Surrogate-model predictions

3C-SiC (space group F-43m), nearest-neighbour configuration of Be at an interstitial site and one Zr atom in place of a host C atom
functional: ML-estimated HSE06
remark: shallow levels aren't counted
thermodynamic +2/+1 level above the valence band: 2.12 eV